Surrogate-model predictions

{"compound": "GaAs", "system": "Br_As + V_As complex in the -1 charge state, zinc-blende", "method": "ML-HSE06", "migration barrier [eV]": 2.94}
{"compound": "HfO2", "system": "mobile interstitial N, q = -3, polar orthorhombic", "method": "ML-estimated HSE06", "migration enthalpy [eV]": 1.28}
{"compound": "fluorite CaF2", "system": "N atom at an interstitial site in the +3 charge state", "method": "ML-estimated HSE06", "migration energy [eV]": 1.09}
{"compound": "ZrO2", "system": "-1 state of B on interstitial sites, monoclinic", "method": "surrogate HSE06", "long-range migration barrier [eV]": 1.65}
{"compound": "Sc2O3", "space_group": "Ia-3", "system": "As migration by the interstitial mechanism, bixbyite, charge +1", "method": "ML-estimated HSE06", "migration barrier [eV]": 1.47}
{"compound": "Ir", "space_group": "Fm-3m", "system": "vacancy-assisted H on Ir sites (with V_Ir), fcc", "method": "estimated r2SCAN", "migration barrier [eV]": 1.02}
{"compound": "fcc Rh", "system": "Pt substituting Rh and migrating via a Rh vacancy", "method": "surrogate r2SCAN", "migration barrier [eV]": 1.91}
{"compound": "anatase TiO2", "system": "Sb interstitial with charge -1", "method": "ML-estimated r2SCAN", "migration barrier [eV]": 1.05}